Estimated by a model fitted to DFT

surrogate r2SCAN+rVV10 gives Pnnm Pd2B(101) on I4/mmm ZrH2(112) a separation work of 3.15 J/m^2.